Calculated results with some random noise added

crystal; system; functional; transition level above valence band (0/-1) [eV]
baddeleyite-type hafnium oxide; C_O-La_Hf pair; approximate hybrid DFT (HSE06); 2.95